Neural-network predictions for known or invented materials

1. BaSrTi₂O₆(110) (I4mm) [perovskite (100)] covered by BaTe₃(001) (P4̄2₁m): ML-r²SCAN+rVV10 with HSE06 band edges VBO (BaTe₃ − BaSrTi₂O₆) 0.62 eV